Approximate values from a learned model

With ML-r2SCAN meta-GGA, we obtain for MgCaFe$_{4}$Al$_{2}$ (space group No. 187) a stiffness matrix element C$_{13}$ of 21 GPa.
Calculations on Nd2Sc5Ga (space group Cmcm) with ML-r2SCAN meta-GGA yield an ε$_{1}$ at 633 nm of -4.
With ML-r2SCAN meta-GGA, we obtain for TlCu$_{2}$GaS$_{4}$ (space group No. 121) an ε$_{2}$ at 633 nm of 4.
With ML-r2SCAN+rVV10, we obtain for NaYBr$_{4}$ (space group No. 10) a m$_{e}$*[001] of 1.7 m_e.
With ML-r2SCAN meta-GGA, we obtain for CsSnIO$_{6}$ (space group No. 182) an atomization energy per atom of 3.6 eV/atom.
With ML-r2SCAN+rVV10, we obtain for the (001) facet of Tl$_{2}$SnO$_{3}$ (space group No. 12) a direction-averaged surface stress (tensile positive) of 0.4 N/m.
With ML-r2SCAN meta-GGA, we obtain for Hf$_{2}$MoCo$_{3}$ (space group No. 166) an absorption cross section per particle volume (C$_{abs}$/V) for a small sphere immersed in water, 400 to 700 nm of 10 μm²/μm³.
With ML-r2SCAN meta-GGA, we obtain for AlIn13Sb4Pd5 (space group P-3m1) an average volume per atom of 25 A^3/atom.
With ML-r2SCAN meta-GGA, we obtain for Ge$_{4}$Bi$_{2}$SbW$_{2}$ (space group No. 69) a v$_{m}$ of 2.4 km/s.
With ML-r2SCAN + SOC, we obtain for Li$_{2}$SiN$_{2}$ (space group No. 164) a r2SCAN band gap with spin-orbit coupling of 4.1 eV.
With ML-r2SCAN shifted to the HSE06 gap, we obtain for Zn2SnGeN4 (space group I-4) an Abbe number V$_{d}$ of 12.
Calculations on TlTaOBr$_{4}$ (space group No. 5) with ML-r2SCAN+rVV10 and r2SCAN yield an electron polaron binding energy of 83 meV.
Calculations on LuZnCrO4 (space group P2/m) with ML-HSE06 hybrid DFT yield a FM stabilisation energy against the most favourable competing order of -10 meV per magnetic atom.
With ML-HSE06 + SOC, we obtain for the interface of AlN with InAlN (In fraction 0.3125), strained to In$_{0.125}$Ga$_{0.875}$N (0001) a predicted bandgap of AlN of 4.7 eV.
Calculations on FeHf$_{2}$S$_{5}$ (space group No. 15) with ML-r2SCAN and HSE06 yield an infrared intensity I$_{IR}$ of the strongest IR-active phonon of 815 km/mol.
With ML-r2SCAN+U, we obtain for HfMoO4 (space group C2/m) (at 300 K) a κ$_{L}$ of 24 W/(m K).
With ML-r2SCAN+U, we obtain for Cs4Ni3F10 (space group Cmce) (at 300 K) a four-phonon share of heat-carrying phonon scattering in per cent of 13.
Calculations on CaMg2Se3 (space group Immm) (at 300 K) with ML-r2SCAN meta-GGA yield a heat-capacity-weighted anharmonic phonon linewidth as a percentage of frequency of 4.5.
With ML-r2SCAN meta-GGA, we obtain for melt-quenched amorphous Zr$_{35}$Si$_{65}$ (remark: a learned potential made the glass) an average bond distance of 2.79 Å.
Calculations on CuZn$_{6}$Ga (space group No. 123) with ML-r2SCAN meta-GGA yield a maximum plasma frequency of 9.5 eV.
With ML-r2SCAN meta-GGA, we obtain for V$_{4}$IrPd$_{4}$Pt$_{3}$Rh$_{4}$ (space group No. 215) a v$_{m}$ of 3.2 km/s.
Calculations on HgZn4Te5 (space group P3m1) with ML-r2SCAN+rVV10 yield an energy of the next conduction band above the lowest one of 0.3 eV.
Calculations on Y$_{6}$Cr$_{2}$Co$_{9}$Ni$_{7}$ (space group No. 38) with ML-r2SCAN meta-GGA yield a minimum plasma frequency of 1.7 eV.
Calculations on PbInBrF$_{2}$ (space group No. 11) with ML-HSE06 hybrid DFT yield a predicted direct gap E$_{g}$,dir with spin-orbit coupling included of 3.1 eV.